Output of a DFT surrogate for possibly hypothetical materials:

[ML-DFT (r2SCAN)] yttrium carbide Y4C5 (space group I4/m, tetragonal): ε1 at 633 nm = 1.0
[ML-DFT (r2SCAN)] Au2MgAl3 (space group P63/mmc): ε1 at 633 nm = -9.6
[ML-DFT (r2SCAN)] Mg4Sc12Mn3Hg2Ir3 (space group Cmmm): ε1 at 633 nm = -1.4
[ML-DFT (r2SCAN)] Mn-Os-Al compound MnOsAl3 (space group P4/mmm, tetragonal): ε1 at 633 nm = 5.0
[ML-r2SCAN+rVV10] Zr6Ga2OBr (space group Fm-3m, cubic): ε1 at 633 nm = 5.1
[ML-DFT (r2SCAN)] La-Ir compound LaIr5 (space group P6/mmm, hexagonal): ε1 at 633 nm = -14.2
[ML-DFT (r2SCAN)] ScNiRhSi3 (space group I4/mmm): ε1 at 633 nm = 3.2
[ML-DFT (r2SCAN)] Ce-Dy-Zn-In compound Ce3Dy10Zn6In (space group P1, triclinic): ε1 at 633 nm = -1.0
[ML-DFT (r2SCAN)] RuOSi4 (space group I4/mcm, tetragonal): ε1 at 633 nm = 10.2
[ML-DFT (r2SCAN)] Y-Mg-Au-Zn compound YMgAu4Zn2 (space group R-3m, rhombohedral): ε1 at 633 nm = -15.5
[ML-r2SCAN+rVV10] Ca2Sc2BiCSe (space group I4/m): ε1 at 633 nm = 9.1
[ML-DFT (r2SCAN)] Ta4GeSi (space group P4/mcc, tetragonal): ε1 at 633 nm = 7.2
[ML-DFT (r2SCAN)] Hf5Nb2Zn6Ga3 (space group P-3): ε1 at 633 nm = 3.0
[ML-DFT (r2SCAN)] Ce3Fe5Sb2P4 (space group P4/nmm): ε1 at 633 nm = 1.2
[ML-DFT (r2SCAN)] Ca-Pt-Mg compound Ca3Pt4Mg7 (space group C2/m, monoclinic): ε1 at 633 nm = -13.3
[ML-r2SCAN+rVV10] Ba5H4S2 (space group R-3m, rhombohedral): ε1 at 633 nm = 2.4
[ML-DFT (r2SCAN)] calcium magnesium titanium nitride CaMgTi6N2 (space group Cm, monoclinic): ε1 at 633 nm = 0.6
[ML-DFT (r2SCAN)] Hf4U2AlGa3Pd6Au2 (space group P1, triclinic): ε1 at 633 nm = 3.2
[ML-DFT (r2SCAN)] magnesium tungsten boride MgW3B (space group Pm-3m, cubic): ε1 at 633 nm = 5.1
[ML-DFT (r2SCAN)] Ca-Nb-Pd compound CaNb4Pd5 (space group P4/mmm, tetragonal): ε1 at 633 nm = -10.6
[ML-r2SCAN+rVV10] Ba3In4Bi4 (space group Immm): ε1 at 633 nm = 3.0
[ML-DFT (r2SCAN)] TaRh9Mg2 (space group P4/mmm): ε1 at 633 nm = -17.5
[ML-DFT (r2SCAN)] Ti-W-Ru compound Ti7WRu6 (space group R-3, rhombohedral): ε1 at 633 nm = 18.6
[ML-DFT (r2SCAN)] hafnium palladium silicide HfPdSi (space group P-62m, hexagonal): ε1 at 633 nm = 7.2